We note that Li0.92Na0.08NiH3 (Pm-3m) has an ML-estimated bulk modulus of 67 gigapascals.